Machine-learning estimates, not calculations

With ML-r²SCAN+rVV10, we obtain for C2/c BiO2(100) on I41/amd SrCu2O2(100) a work per unit area to separate the interface into two free surfaces of 1.25 J/m^2. Calculations on Cd₂GeAs₄(100) with a Pt₃Ge₂(001) overlayer with ML-r²SCAN+rVV10 (remark: this method failed a lab check: work of separation) yield a work per unit area to separate the interface into two free surfaces of 1.22 J/m^2.